single-layer BiOCl/V (110) interface by ML-r2SCAN+rVV10 with HSE06 band edges (remark: this method failed a lab check) => ΦBn -0.06 eV